## monoclinic IrCuGe$_2$ (space group P2/m)
ML-DFT-r2SCAN results
ΔE$_f$: -0.16 eV atom⁻¹

## tetragonal HgTeSiAsP (space group I$\bar{4}$2m)
ML-r²SCAN+rVV10 results
ΔE$_f$: 0.04 eV atom⁻¹

## hexagonal Sc$_2$OGa$_3$ (space group P6$_3$/mmc)
ML-DFT-r2SCAN results
ΔE$_f$: -1.31 eV atom⁻¹

## orthorhombic Mn$_2$AlFe$_4$Au$_7$ (space group Cmcm)
ML-DFT-r2SCAN results
ΔE$_f$: -0.11 eV atom⁻¹